Estimates, from a fitted model

# ML-estimated electrical resistivity ρ [μΩ·cm]; ML-estimated melting temperature T_m [K]; ML-estimated average volume per atom [Å³]
Ho-Cu-Sn compound HoCu2Sn, 26 1400 18.01
SeIr, 60 1600 16.82
barium calcium copper phosphide Ba0.05Ca0.95Cu1.86P2, 42 1400 16.18
gadolinium nickel boride GdNi3B, 52 1600 12.67
HoNi2B2Si, 48 1900 11.91
Ba-Hf-Fe compound BaHf2Fe4, 220 1500 18.18
NaHf, 33 1100 28.8
calcium copper arsenide CaCu2As2, 53 1300 17.78
Be-Ir compound Be4Ir, 25 2100 8.93
NbSiP, 120 2000 15.02
praseodymium aluminum cobalt nitride PrAl2Co2N, 80 1600 14.59
Li4Sn3Ge4, 47 730 20.1
Ti5Rh3 [P4/mmm], 45 1800 15.20
Sr3LiN, 80 930 33.5
chromium nickel sulfide CrNiS, 220 1400 13.41
Sr2YSi5Al, 64 1400 22.1
Ge1.6Se0.4HoNi2, 50 1600 15.95
CdPr2Cu2, 80 1000 23.3
Zr4Ag2Si, 140 1700 19.64
cubic Li-In-Rh compound LiIn2Rh [Fm-3m], 13 1400 16.62
gadolinium titanium silicide GdTi6Si4, 74 2200 16.67
SmCo4B, 53 1600 12.69
LaTeGe, 130 1600 27.9
praseodymium silver silicide PrAg1.07Si0.93, 110 1600 21.7